Q: What does ML-r²SCAN give for amorphous SiO₂/HfO₂ with a mixed-oxide dipole layer (75% Tm, 25% Te) (remark: a learned potential made the glass; this method failed a lab check; the HfO2 is largely crystalline)?
A: The shift in threshold voltage is -0.340 V.

Task: estimate the ML-r²SCAN on a learned potential's paths result for migration of the Hf vacancy in monoclinic KAgHfSeS₂ (P2₁/m, No. 11) (ion charge: 1, path: the easiest).
Answer: migration barrier 1.50 eV

Q: What does ML-r²SCAN give for hexagonal B₂₃C₁₈N₂₃ (P6̄m2, No. 187)?
A: The estimated VBM–CBM gap is 0.39 eV.

Task: estimate the ML-r²SCAN result for a (100)-oriented tetragonal BaAlAgS₅ surface (I4̄, No. 82).
Answer: ionization potential 5.40 eV

Q: What does ML-r²SCAN with HSE06 band edges give for the interface between VRh₃ and 6H-SiC(0001) (remark: this method failed a lab check)?
A: The Schottky barrier Φn is 1.55 eV.

Task: estimate the ML-r²SCAN with HSE06 band edges result for the interface between Ti₂N and GaN(0001) (remark: this method failed a lab check).
Answer: Schottky barrier Φn 0.71 eV

Task: estimate the ML-r²SCAN+rVV10 with HSE06 band edges result for P63/mmc V2AlC(0001) on F-43m CuI(110) (remark: this method failed a lab check).
Answer: Schottky barrier Φn 1.01 eV

Q: What does ML-HSE06 give for a (001)-oriented triclinic CsNbON₄H surface (P1̄, No. 2) (from the bulk band edges)?
A: The ionization potential is 4.13 eV.

Task: estimate the ML-r²SCAN result for hexagonal LiHf₁₅Mg₆TaO₃₉ (P6₃mc, No. 186).
Answer: ε∞ 3.99

Task: estimate the ML-HSE06 result for tetragonal Y₃Sn₄GeTe₁₂ (I4/mmm, No. 139).
Answer: estimated VBM–CBM gap 0.00 eV

Task: estimate the ML-HSE06 result for a (001)-oriented orthorhombic Sc₂S₃ surface (Pnma, No. 62) (from the bulk band edges).
Answer: ionization potential 5.94 eV

Task: estimate the ML-r²SCAN result for a (001)-oriented tetragonal MoO₃ surface (I4₁/amd, No. 141).
Answer: ionization potential 8.17 eV